Cu<sub>5</sub>Mg<sub>2</sub>Ge in #139 by ML-r2SCAN => interband contribution to ε<sub>2</sub> at 0.5 eV 61
C<sub>6</sub>H<sub>2</sub>CdN<sub>2</sub>O<sub>4</sub> in #14 by ML-r2SCAN => frequency of the highest polar LO mode 3334 cm^-1